Estimates from a network trained on simulations

Q: What does ML-r2SCAN+rVV10 give for the (201) surface of TiSc3Sb4 (space group Cmmm)?
A: The work function is 4.1 eV.

Q: What does ML-DFT (r2SCAN) give for Sr2VCo9 (space group P4/mmm, tetragonal)?
A: The plasma frequency is 3.0 eV.

Q: What does ML-DFT (r2SCAN) give for La2Pt4SbMg3 (space group P-4m2, tetragonal)?
A: The predicted band gap is 0.0 eV.

Q: What does ML-DFT (r2SCAN) give for a dilute Se impurity in vanadium metal (space group P6_3/mmc, hexagonal)?
A: The heat of solution from its element is -1.0 eV.

Q: What does ML-r2SCAN+rVV10 with HSE06 band edges give for a film of hexagonal NbGe2 (10-10) on cubic CrN (100) (remark: this method failed a lab check)?
A: The electron barrier is 0.4 eV.

Task: estimate the ML-DFT (r2SCAN) result for the (100) surface of VY (space group P4/mmm).
Answer: work function 3.0 eV

Q: What does ML-DFT (r2SCAN) give for the (210) surface plane of TlLiF2 (space group Pnma, orthorhombic)?
A: The ionization energy is 5.9 eV.

Q: What does ML-DFT (r2SCAN) give for La4Pd3Au5 (space group Pm, monoclinic)?
A: The predicted band gap is 0.0 eV.

Task: estimate the ML-r2SCAN+D3 result for amorphous Ge30As8Se62 (remark: a learned potential made the glass).
Answer: predicted gap without tail states 1.6 eV

Q: What does ML-r2SCAN+U give for Ni7SnV16O48 (space group I-4, tetragonal)?
A: The formation energy is -2.1 eV/atom.

Task: estimate the ML-r2SCAN+rVV10 result for a-Zr–B–Al–O (27 at.% Zr, 4.2 at.% B, 3.5 at.% Al and 65.4 at.% O) (remark: a learned potential made the glass).
Answer: Young's modulus 134 GPa

Q: What does ML-r2SCAN+U give for ZnCoO(PO4) (space group P-1, triclinic) (temperature: 300 K)?
A: The isotopically pure lattice thermal conductivity is 4 W/(m K).

Task: estimate the ML-r2SCAN+rVV10 result for Cu (001) on a NaTaO3 (001) substrate (remark: this method failed a lab check).
Answer: work of separation 0.9 J/m²

Q: What does ML-r2SCAN+rVV10 with HSE06 band edges give for Tl(0001) on WO3(010) (monoclinic tungsten trioxide structure)?
A: The electron barrier is 0.1 eV.

Task: estimate the ML-DFT (r2SCAN) result for NiTaZrB metallic glass (atomic ratio Ni:Ta:Zr:B = 40:29:18:13) (remark: a learned potential made the glass; the modulus is about 15% above a fully relaxed glass's).
Answer: Young's modulus 132 GPa

Task: estimate the ML-r2SCAN+rVV10 result for orthorhombic Rb2PtS2 (011) covered by cubic KH (100) (remark: this method failed a lab check).
Answer: work of separation 0.3 J/m²